Machine-learning estimates, not calculations

1. polar orthorhombic HfO2, F_O-Na_Hf complex: surrogate HSE06 complex binding energy with E_F at the host's own trapped hole's level 0.49 eV
2. 4H-SiC (P63mc), nearest-neighbour pair of a single Cl atom replacing C and Sc occupying one Si site: estimated HSE06 (remark: shallow levels aren't counted) ε(-1/-2) referenced to the valence band edge 3.11 eV